Approximate values from a learned model for materials that may not exist (not calculations):

Within ML-PBEsol+SOC, Mg3In2Bi5 (space group P-4m2) is found to have a room-temperature resistivity of 48 uOhm cm.